Provenance: each value below was estimated by a machine-learned model emulating the named method, and none was calculated or measured. Some random noise has been added.

Note on one Pd atom in an interstitial position and the Pt_i defect on neighbouring sites in rhombohedral LaAlO3: association energy (energy released on pairing, with all species neutral) with ML-HSE06 is 1.1 eV.
The ML-HSE06 data give the complex binding energy (sum of the two neutral formation energies minus that of the neutral pair) for the Co interstitial paired with a single Te atom replacing N at nearest-neighbour distance in wurtzite AlN as 0.1 eV.
Modelling one Mo atom in an interstitial position next to O on the C sublattice in SiC (P63mc) with ML-HSE06, one finds that the binding energy (separated minus paired, all defects neutral) is about 2.0 eV.
The binding energy (drop in energy from two distant neutral defects to one neutral pair) obtained with ML-HSE06 for a pair of adjacent defects in SrTiO3 comprising the Br_O substitutional defect and the Pt interstitial is about -0.1 eV.
Result for one Cr atom in place of a host Hf atom directly beside a single Ag interstitial in monoclinic HfO2, ML-HSE06 level, defect-pair binding energy (all species neutral, positive for attraction): 4.9 eV.
Note that the ML-HSE06 binding energy for the 1NN complex of the V_Ga defect with one Cr atom in place of a host Ga atom in InGaZnO4 (P2/m) (remark: all defects neutral) is 2.4 eV.
The ML-HSE06 functional places the neutral-state binding energy for S on the O sublattice and F at a site normally held by O on neighbouring sites in HfO2 (P21/c) at -0.4 eV.
